(130)-oriented Ag4BaS3 surface in Cmcm by ML-r²SCAN+rVV10 -> γ_surf 0.6 J/m^2
ordered Zn0.5Mg0.5O in I-42d, neutral O vacancy, O-rich growth conditions by ML-r²SCAN+rVV10 -> E_f 5.1 eV
Rb3LuV2O8 in P-3m1 by ML-r²SCAN -> shear modulus 28 GPa
YGa2 on c-BN(110) by ML-r²SCAN with HSE06 band edges (remark: this method failed a lab check) -> n-type barrier height 2.5 eV